Task: estimate the ML-r2SCAN+rVV10 result for amorphous Al89Si11 oxynitride with 50% N (remark: a learned potential made the glass).
Answer: mass density (ρ) 3.1 g/cm³